Estimates, from a fitted model

# ML-estimated energy gap [eV]; ML-estimated bulk modulus B [gigapascals]; ML-estimated volume per atom [Å³ per atom]
KAgS (space group P4/nmm): 1.89, 33.7, 24
SrNb0.46Fe0.54O3: 2.11, 164, 12.4
Cr2GeBi2O8: 2.10, 108, 12.6
K2PdI2Br4: 1.36, 15.6, 34
Li1.1Cu0.9ZnSnS4: 1.90, 56, 21
TlSbP2S6: 2.30, 20.2, 24
Rb0.1Cs0.9InS2: 3.37, 23.3, 32
CuGaBr1.92Se0.08: 2.48, 24.0, 25